All results below come from a machine-learned surrogate that estimates what the named method would give; none is a calculation or measurement. Some random noise has been added.

For reference, the ML-predicted r2SCAN segregation energy (dopant energy at the best interface site minus that inside the semiconductor) for an extra zinc atom between lattice sites in the interfacial region of YIn3/Si(110) (remark: an idealized interface) is -2.4 eV.
Q: What is the ML-predicted HSE06 binding energy (positive if they attract) (between neutral defects) for a single vacancy next to interstitial Pd in diamond-cubic germanium? A: 2.64 eV.
The ML-predicted r2SCAN functional places the segregation energy per dopant atom for a single beryllium atom replacing Si at the SiGe(110) face beneath a layer of RhGe (remark: an idealized interface) at -0.5 eV.
For a nearest-neighbor Sb(W)–Sr(W) pair in 2H-WSe2, we find the ML-predicted HSE06 binding energy of the complex (neutral defects, energy cost of separating the pair) to be 1.0 eV.
Estimated binding energy Eb (neutral pair from neutral constituents, energy cost of separating the pair) for a vacancy of As next to Ta on In's site in CuAu-I ordered InGaAs2 (P-4m2, an ordered alloy) (ML-predicted HSE06): 0.5 eV.
When Sr(001) deposited over nitrogen at a dose of 6.3e14 cm^-2 on Ti-ended TiB2(0001) (aluminium diboride structure) (remark: this method has passed no lab check, and failed one on pairs that react) is treated with ML-predicted r²SCAN+rVV10, the relaxed work of separation is about 1.9 J/m^2.
